Estimated by a model fitted to DFT

P42/mnm TiO2(101) on R-3m KYS2(10-14); ML-estimated r2SCAN+rVV10; work of separation 0.75 J/m²
I4/mcm Ba3SiO5(001) on I-42d SiO2(100); ML-estimated r2SCAN+rVV10; work of separation 1.76 J/m²
F-43m BP(110) on Fm-3m Xe(100); ML-estimated r2SCAN+rVV10; work of separation 0.16 J/m²
Nb₅N₆(101̄2)/Ti₃Ge(110) interface; ML-estimated r2SCAN+rVV10; work of separation 4.06 J/m²